Output of a DFT surrogate for known or invented materials:

We ran ML-r2SCAN with HSE06's shift on a-Hf–La–Al–O (18.2 at.% Hf, 14.5 at.% La, 3.6 at.% Al and 63.6 at.% O) (remark: a learned potential made the glass; this method failed a lab check) and found that its estimated Tauc optical gap is 5.50 eV.
We ran ML-r2SCAN with HSE06's shift on a-Ti–Sr–Ta–O (28 at.% Ti, 3.8 at.% Sr, 2.4 at.% Ta and 65.8 at.% O) (remark: a learned potential made the glass; this method failed a lab check) and found that its estimated Tauc optical gap is 4.11 eV.
We ran ML-r2SCAN with HSE06's shift on amorphous Ta59Ni41 oxide (remark: a learned potential made the glass; this method failed a lab check) and found that its estimated Tauc optical gap is 4.54 eV.
When a-P–Sr–Hf–O–N (22.7 at.% P, 10.6 at.% Sr, 3.3 at.% Hf, 42.5 at.% O and 20.9 at.% N) is calculated with ML-r2SCAN with HSE06's shift (remark: a learned potential made the glass; this method failed a lab check), the estimated Tauc optical gap is 4.99 eV.
When a-LiSbTe (atomic ratio Li:Sb:Te = 23:42:35) is calculated with ML-r2SCAN with HSE06's shift (remark: a learned potential made the glass; this method failed a lab check), the estimated Tauc optical gap is 0.80 eV.
When amorphous Mo50Al35La15 oxynitride with 28% N is calculated with ML-r2SCAN with HSE06's shift (remark: a learned potential made the glass; this method failed a lab check), the estimated Tauc optical gap is 3.45 eV.
We ran ML-r2SCAN with HSE06's shift on a-Hf–Al–Ba–O (26 at.% Hf, 5.7 at.% Al, 3.9 at.% Ba and 64.4 at.% O) (remark: a learned potential made the glass; this method failed a lab check) and found that its estimated Tauc optical gap is 5.58 eV.
We ran ML-r2SCAN with HSE06's shift on a-Al–Zr–Ca–La–O–N (15.9 at.% Al, 12.8 at.% Zr, 12.4 at.% Ca, 3.1 at.% La, 34.6 at.% O and 21.2 at.% N) (remark: a learned potential made the glass; this method failed a lab check) and found that its estimated Tauc optical gap is 3.65 eV.
When a-Si–Ba–Zr–O (26 at.% Si, 8.3 at.% Ba, 1.8 at.% Zr and 63.9 at.% O) is calculated with ML-r2SCAN with HSE06's shift (remark: a learned potential made the glass; this method failed a lab check), the estimated Tauc optical gap is 6.04 eV.
When a-SbTe (atomic ratio Sb:Te = 24:76) is calculated with ML-r2SCAN with HSE06's shift (remark: a learned potential made the glass; this method failed a lab check), the estimated Tauc optical gap is 0.52 eV.
We ran ML-r2SCAN with HSE06's shift on amorphous Hf81Mo14Mg5 oxynitride with 5% N (remark: a learned potential made the glass; this method failed a lab check) and found that its estimated Tauc optical gap is 3.76 eV.
We ran ML-r2SCAN with HSE06's shift on a-GeSbS (atomic ratio Ge:Sb:S = 4:9:87) (remark: a learned potential made the glass; this method failed a lab check) and found that its estimated Tauc optical gap is 2.14 eV.